The numbers that follow are not calculations or measurements: all are machine-learned estimates of what the specified method would give. Some random noise has been added.

With the surrogate r2SCAN functional, the work of separation (relaxed separated slabs minus the joined interface, per unit area, with the impurity on its preferred side) for the In (101)/Ta-terminated TaN (0001) (tungsten carbide type) interface after the addition of Cl at an areal density of 7.5 nm^-2 (remark: not checked against measurements) works out to 0.09 J/m^2.
When W (110) deposited over Cr at 0.27 monolayer coverage on SiO2 (0001) (quartz type) (remark: not checked against measurements) is treated with surrogate r2SCAN, the relaxed separation work (lower of the values for leaving the impurity on the film or on the substrate) is 0.4 J/m^2.
[surrogate r2SCAN] The relaxed work of separation (cost per unit area of detaching the film, with the impurity on the more favourable face) for Bi (0001)/MnP-type NiSi (210) with 2.9e14 atoms/cm² of N between film and substrate (remark: not checked against measurements) is 0.73 J/m^2.
Density functional theory with surrogate r2SCAN+rVV10 puts the work of separation (relaxed, with the impurity staying on whichever surface gives the lower energy) for an overlayer of Mo (110) on B-terminated aluminium diboride-type TiB2 (0001) with Ti at a coverage of 3/4 ML at the buried interface (remark: this method has passed no lab check, and failed one on pairs that react) at 6.0 J/m^2.
In surrogate r2SCAN+rVV10, the relaxed separation work (lower of the values for leaving the impurity on the film or on the substrate) associated with a layer of Sb (0001) on a substrate of MnP-type NiSi (011) with H at a coverage of 1 ML sandwiched between them (remark: this method has passed no lab check, and failed one on pairs that react) is 0.3 J/m^2.
The table lists the surrogate r2SCAN relaxed work of separation for the Cd (0001)/SiC (110) (zinc blende type) interface with 1.1e15 atoms/cm² of O (remark: not checked against measurements) as 1.1 J/m^2.
As for rutile-type IrO2 (101) coated with Rh (111), with 3.1e14 atoms/cm² of Si at the boundary (remark: not checked against measurements), the relaxed separation energy per unit area with surrogate r2SCAN comes out at 1.7 J/m^2.
Surrogate r2SCAN puts the interfacial work of separation for an interface holding 0.83 ML of F between Nb (110) and BaO-terminated cubic perovskite-type BaTiO3 (001) (remark: not checked against measurements) at about 0.99 J/m^2.
For Pt (111)/HfO2 (001) (baddeleyite type) with F at 2/3 monolayer coverage between film and substrate (remark: not checked against measurements), surrogate r2SCAN gives the relaxed separation work as 1.87 J/m^2.
With exchange and correlation described by surrogate r2SCAN+rVV10, the film-substrate work of separation (including relaxation, with the impurity remaining on the surface where it is more stable) for Rh (001) on spinel-type ZnGa2O4 (001) with 13.0 atoms of Si per square nanometre between them (remark: this method failed a lab check: a work of adhesion's change between two substrates) is 1.52 J/m^2.
For rock salt-type NaCl (110) covered first with C at 2/3 monolayer coverage and then with Mo (110) (remark: this method failed a lab check: a work of adhesion's change between two substrates), the impurity-modified work of separation at the surrogate r2SCAN+rVV10 level of theory is 0.6 J/m^2.
Surrogate r2SCAN+rVV10 puts the relaxed film-substrate work of separation for a layer of Pb (111) on a substrate of rock salt-type NaCl (001) with an amount of Mg equivalent to 2/3 ML sandwiched between them (remark: this method failed a lab check: a work of adhesion's change between two substrates) at 0.3 J/m^2.
Result for the Ba (110)/B-terminated aluminium diboride-type VB2 (0001) junction incorporating F at a coverage of 1.67 ML (remark: this method has passed no lab check, and failed one on pairs that react), surrogate r2SCAN+rVV10 level, relaxed separation work: 2.80 J/m^2.
Applied to a film of Ag (111) on Ti-terminated Mn5Si3-type Ti5Si3 (10-11) with an amount of O equivalent to 0.18 ML at the interface (remark: not checked against measurements), surrogate r2SCAN gives the film-substrate work of separation (including relaxation, with the impurity remaining on the surface where it is more stable) as 1.5 J/m^2.
According to surrogate r2SCAN+rVV10, the relaxed film-substrate work of separation for In (101) deposited over 1.4e15 atoms/cm² of Cl on Al-terminated 211 MAX-type Ta2AlC (0001) (remark: this method has passed no lab check, and failed one on pairs that react) equals 1.1 J/m^2.
The surrogate r2SCAN+rVV10 value of the film-substrate work of separation (including relaxation, with the impurity remaining on the surface where it is more stable) for Al3Sc (111) deposited over 0.19 ML of N on B-terminated aluminium diboride-type HfB2 (0001) (remark: this method has passed no lab check, and failed one on pairs that react) is 3.38 J/m^2.
We consider Pt (001)/wurtzite-type ZnO (10-10) with 7.2 atoms of C per square nanometre between film and substrate (remark: not checked against measurements), for which the surrogate r2SCAN impurity-modified work of separation is 1.3 J/m^2.
The entry for an overlayer of Pd (111) on sinoite-type Si2N2O (110) with 3.0 B atoms per square nanometre at the buried interface (remark: not checked against measurements) records the surrogate r2SCAN relaxed separation energy per unit area as 1.9 J/m^2.
